Property summary for Ge(WO₄)₂: ML-estimated linear thermal expansion coefficient, 1.4 10⁻⁶/K.